1. PbGe2O6 (space group P42/mnm, tetragonal): ML-r²SCAN+rVV10 bulk modulus 212 GPa
2. Al0.6875Ga0.3125P0.625Sb0.375/Al0.625Ga0.375As0.875Sb0.125 heterojunction on a (110) Ge substrate: ML-HSE06 with spin–orbit coupling (remark: this method failed a lab check) hole barrier from Al0.6875Ga0.3125P0.625Sb0.375 into Al0.625Ga0.375As0.875Sb0.125 0.1 eV